Estimates, from a fitted model

Q: What is the ML-estimated band gap E_g of YN$_5$Si$_3$?
A: 4.8 eV.

material=SmErTe$_{0.15}$S$_{2.85}$, property=ML-estimated band gap E_g, value=1.73 electron volts